To the reader: each result here is what a machine-learned model estimates the named functional would give, not a calculation or measurement. Some random noise has been added.

Q: What is the ML-r²SCAN relaxed film-substrate work of separation for Ag(111) deposited over 5.4e14 atoms/cm² of O on tetragonal zirconia-structured ZrO2(001) (remark: not checked against measurements)? A: about 1.5 J/m2.
At the ML-r²SCAN level, the relaxed adhesion energy (work per area to split the interface, minimized over which surface keeps the impurity) for RuAl(110) on β-gallia-structured Al2O3(100) with B at a coverage of 0.25 ML between them (remark: not checked against measurements) is 0.21 J/m2.
For the relaxed adhesion energy (work per area to split the interface, minimized over which surface keeps the impurity) of the Cu(111)/TaSi2(0001) interface after the addition of O at an areal density of 10.2 nm^-2 (remark: not checked against measurements), ML-r²SCAN yields 0.63 J/m2.
The value we adopt for the ML-r²SCAN interfacial work of separation (both surfaces relaxed, impurity retained by the one that binds it more strongly) of the Ti(0001)/AlF3(01-12) junction incorporating 12.5 N atoms per square nanometre (remark: not checked against measurements) is about 0.9 J/m2.
The entry for the RuAl(110)/β-gallia-structured Al2O3(100) boundary decorated with 11.2 S atoms per square nanometre (remark: not checked against measurements) records the ML-r²SCAN relaxed separation work as 0.1 J/m2.
Estimated relaxed adhesion energy (work per area to split the interface, minimized over which surface keeps the impurity) for the Sn(100)-on-ZrN(110) interface carrying H at a dose of 1.0e15 cm^-2 (remark: this method has passed no lab check, and failed one on pairs that react) (ML-r2SCAN+rVV10): 0.8 J/m2.
Property: relaxed work of adhesion; system: Cu(111)/Mo2N(001) with B at 0.20 monolayer coverage between film and substrate (remark: this method has passed no lab check, and failed one on pairs that react); ML-r2SCAN+rVV10 value: about 3.2 J/m2.
